Estimated by a model fitted to DFT

formula, symmetry, system, method, remark, result
"Hf0.5Zr0.5O2 in hafnia's polar orthorhombic form, with Hf and Zr in alternate (001) planes", -, one O atom in an interstitial position in the first coordination shell of the Si_Hf substitutional defect, surrogate HSE06, shallow levels aren't counted, CBM-referenced depth of ε(-2/-3) 0.05 eV
bixbyite In2O3, -, 1NN complex of the O_i defect with Sc on the In sublattice, ML-HSE06, -, defect-pair binding energy for Sc_In(0) + O_i(+1) → Sc_In–O_i(+1) 0.54 eV
monoclinic HfO2, -, one Na atom in an interstitial position and the F_i defect on neighbouring sites, ML-predicted HSE06, shallow levels aren't counted, E(+1/0) − E_VBM 1.06 eV
3C-SiC, -, nearest-neighbor pair of a P atom occupying a Si site and a Cl atom occupying a C site, estimated HSE06, -, defect-pair binding energy for Cl_C(+1) + P_Si(+1) → Cl_C–P_Si(+2) 0.6 eV
cubic C, Fd-3m, substitutional vanadium complexed with interstitial oxygen, ML-estimated HSE06, shallow levels aren't counted, charge-state transition level (−/2−) referenced to the VBM 4.98 eV
α-quartz SiO2, -, complex of Na substituting for Si and a Fe atom at an interstitial site, ML-HSE06, -, complex binding energy for total charge 0 3.57 eV
zinc-blende GaSb, -, In on Ga's site next to N on Sb's site, ML-HSE06, -, complex binding energy for total charge 0 0.32 eV
AlN, -, "interstitial O, q = +2, wurtzite", ML-predicted r2SCAN, -, energy barrier for diffusion (excluding formation) 2.28 eV
zinc-blende InP, -, complex of arsenic in place of one phosphorus atom and substitutional sodium on the indium sublattice, ML-predicted HSE06, -, pair binding energy at total charge -2 0.07 eV
rutile GeO2, -, Si on Ge's site next to Sr on Ge's site, surrogate HSE06, -, binding energy with pair and constituents neutral 0.55 eV
cuprite Cu2O, -, "interstitial Re atom, q = +3", estimated r2SCAN, -, long-range migration barrier 1.29 eV
hexagonal BN, -, Be_B-Cd_B complex, surrogate HSE06, shallow levels aren't counted, transition level above valence band (+1/0) 0.41 eV
Ga2O3, C2/m, "migration of interstitial chromium, β-phase, charge +2", ML-estimated r2SCAN, -, long-range migration barrier 0.53 eV
corundum (Al2O3), -, C substituting for Al immediately neighbouring one Be atom in place of a host Al atom, ML-predicted HSE06, -, binding energy (positive if they attract) (between neutral defects) 4.59 eV
zinc-blende GaAs, -, Se on the As sublattice in the first coordination shell of Be at an interstitial site, ML-predicted HSE06, -, association energy for Se_As(+1) + Be_i(+2) → Se_As–Be_i(+3) -0.87 eV
Sc2O3, -, "Ca on Sc moving with a neighbouring V_Sc in the -4 charge state, bixbyite", ML-predicted r2SCAN, -, energy barrier for diffusion (excluding formation) 2.54 eV
β-Si3N4, -, Y in place of one Si atom paired with substitutional Zr on the Si sublattice, ML-estimated HSE06, shallow levels aren't counted, thermodynamic charge transition level (0/-1) from the valence band 0.99 eV
wurtzite GaN, -, complex of Cd in place of one Ga atom and a Sr atom occupying a Ga site, ML-predicted HSE06, -, binding energy (positive if they attract) (Cd_Ga(-1) + Sr_Ga(-1) → Cd_Ga–Sr_Ga(-2)) -0.48 eV
zinc-blende ZnS, F-43m, complex of one Be atom in an interstitial position and one Na atom in place of a host Zn atom at nearest-neighbour separation, ML-predicted HSE06, -, binding energy associated with Na_Zn(-1) + Be_i(0) → Na_Zn–Be_i(-1) 0.29 eV
wurtzite BeO, P63mc, Sc-on-Be substitution directly beside In at a site normally held by Be, ML-estimated HSE06, -, binding energy (positive if they attract) (In_Be(-1) + Sc_Be(0) → In_Be–Sc_Be(-1)) 1.61 eV
2H-molybdenum disulfide, P6₃/mmc, molybdenum vacancy neighboring vanadium at an interstitial site, estimated DFT-HSE06, shallow levels aren't counted, transition level above valence band (-1/-2) 1.33 eV
orthorhombic Si2N2O, -, complex of a Cl_O substitution and I in place of one N atom, estimated HSE06, -, stabilization energy of the pair in Cl_O(+1) + I_N(0) → Cl_O–I_N(+1) 0.46 eV
rock-salt MgO, -, extra F atom between lattice sites next to Zn substituting for Mg, ML-predicted HSE06, shallow levels aren't counted, +2/+1 thermodynamic level (from VBM) 0.09 eV
"hafnon, HfSiO4", -, Ga_O-H_i complex, ML-HSE06, shallow levels aren't counted, depth of the +4/+2 level below the CBM 5.06 eV